Rough figures, taken from calculations and perturbed at random

At the approximate HSE06 level, F on O's site next to Li on Ga's site in β-Ga2O3 shows a binding energy for F_O(+1) + Li_Ga(-2) → F_O–Li_Ga(-1) of 1.48 eV.

According to approximate HSE06, C on O's site next to Lu on Hf's site in monoclinic HfO2 (space group P21/c) has a neutral-state association energy of 3.11 eV.

According to approximate HSE06, the 1NN complex of the F_S substitutional defect with the V_S defect in 2H-MoS2 has an energy released by the reaction F_S(0) + v_S(0) → F_S–v_S(0) of -0.02 eV.

At the approximate HSE06 level, the Bi_Ge-V_Ge complex in germanium shows a defect-pair binding energy for Bi_Ge(+1) + v_Ge(-4) → Bi_Ge–v_Ge(-3) of 2.53 eV.

According to approximate HSE06, the Be_Si substitutional defect adjacent to Cl occupying one C site in 4H-SiC has an energy released by the reaction Be_Si(-2) + Cl_C(+2) → Be_Si–Cl_C(0) of 4.07 eV.

According to approximate HSE06, a complex of a Li_Zn substitution and Li at a Zn site in InGaZnO4 (space group P2/m) (an ordered alloy) has a binding energy of the complex formed via Li_Zn(-1) + Li_Zn(0) → Li_Zn–Li_Zn(-1) of 0.75 eV.

At the approximate HSE06 level, the nearest-neighbour pair of B substituting for Ge and the Ga_Si substitutional defect in zinc-blende SiGe (space group F-43m) (an ordered alloy) shows a binding energy (positive if they attract) (between neutral defects) of -0.45 eV.

According to approximate HSE06, Mg occupying one Ga site directly beside the F-on-N substitution in α-GaN has a E_B (neutral) of 3.51 eV.

According to approximate HSE06, the first-neighbour pair formed by one Pt atom in place of a host Si atom and Se substituting for Si in diamond cubic Si has a stabilization energy of the pair in Pt_Si(0) + Se_Si(+1) → Pt_Si–Se_Si(+1) of 1.36 eV.

At the approximate HSE06 level, a nearest-neighbor pair of a fluorine atom at an interstitial site and an indium vacancy in c-In2O3 (remark: v_In–F_i(-2) can rearrange into a lower defect; the host may rearrange around v_In–F_i(-2); v_In–F_i can rearrange into a lower defect; F_i can rearrange into a lower defect) shows a charge-conserving binding energy for v_In(-1) + F_i(-1) → v_In–F_i(-2) of -0.01 eV.

According to approximate HSE06, the first-neighbour pair formed by the K_i defect and a single C atom replacing Si in alpha-quartz SiO2 (remark: the host may rearrange around C_Si–K_i(-1); the host may rearrange around K_i(-1)) has a defect-pair binding energy for C_Si(0) + K_i(-1) → C_Si–K_i(-1) of 2.08 eV.

At the approximate HSE06 level, the Cl-on-O substitution and Hf at a site normally held by Al on neighbouring sites in α-Al2O3 shows a binding energy (positive if they attract) (Cl_O(+1) + Hf_Al(+1) → Cl_O–Hf_Al(+2)) of -0.32 eV.